Estimated by a model fitted to DFT

{"formula": "Fm-3m Ir(111) on Pm-3m HoRh(111)", "xc": "ML-predicted r2SCAN+rVV10", "work of separation [J/m²]": 4.17}
{"formula": "Cs2Se3(110) [Cmc21] covered by Zr5Ge3(0001) [P63/mcm]", "xc": "ML-predicted r2SCAN+rVV10", "remark": "this method failed a lab check: work of separation", "work of separation [J/m²]": 2.18}
{"formula": "Fm-3m Au(111) on P-3m1 TiTe2(0001)", "xc": "ML-predicted r2SCAN+rVV10", "work of separation [J/m²]": 0.79}
{"formula": "Ag2ZnSiS4(010) [Pc] covered by NbIr(110) [P4/mmm]", "xc": "ML-predicted r2SCAN+rVV10", "remark": "this method failed a lab check: work of separation", "work of separation [J/m²]": 1.88}
{"formula": "SiGe(110) [F-43m] covered by MgAu(111) [Pm-3m]", "xc": "ML-predicted r2SCAN+rVV10", "remark": "this method failed a lab check: work of separation", "work of separation [J/m²]": 1.92}
{"formula": "Ni3Si(110) [Pm-3m] covered by Nb2GaC(0001) [P63/mmc]", "xc": "ML-predicted r2SCAN+rVV10", "work of separation [J/m²]": 5.03}
{"formula": "Pb(001)/M′-fergusonite-structured YTaO4(010)", "xc": "ML-predicted r2SCAN+rVV10", "remark": "this method failed a lab check: a work of adhesion's change between two substrates", "work of separation [J/m²]": 0.4}
{"formula": "MoP(10-10) [P-6m2] covered by HoTe(100) [Fm-3m]", "xc": "ML-predicted r2SCAN+rVV10", "work of separation [J/m²]": 1.67}
{"formula": "VB(111) [Cmcm] covered by CuAl(11-2) [C2/m]", "xc": "ML-predicted r2SCAN+rVV10", "work of separation [J/m²]": 3.24}
{"formula": "HfSiO4(110) [I41/amd] covered by V3B2(100) [P4/mbm]", "xc": "ML-predicted r2SCAN+rVV10", "remark": "this method failed a lab check: work of separation", "work of separation [J/m²]": 1.79}
{"formula": "ZnPdF6(0001) [R-3] covered by Zr(0001) [P63/mmc]", "xc": "ML-predicted r2SCAN+rVV10", "remark": "this method failed a lab check: work of separation", "work of separation [J/m²]": 8.14}
{"formula": "P21/m MoTe2(001) on P63/mmc LiO(0001)", "xc": "ML-predicted r2SCAN+rVV10", "remark": "this method failed a lab check: work of separation", "work of separation [J/m²]": 0.46}
{"formula": "Pm-3n V3Si(100) on Ibam V6Si5(010)", "xc": "ML-predicted r2SCAN+rVV10", "work of separation [J/m²]": 4.51}
{"formula": "Cr2AlC(0001) [P63/mmc] covered by Ni3Si(111) [Pm-3m]", "xc": "ML-predicted r2SCAN+rVV10", "work of separation [J/m²]": 5.19}
{"formula": "PdCu3(110) [Pm-3m] covered by Cr5B3(101) [I4/mcm]", "xc": "ML-predicted r2SCAN+rVV10", "work of separation [J/m²]": 4.01}
{"formula": "Fm-3m Pd(111) on Fm-3m Li3Sb(111)", "xc": "ML-predicted r2SCAN+rVV10", "remark": "this method failed a lab check: work of separation", "work of separation [J/m²]": 1.93}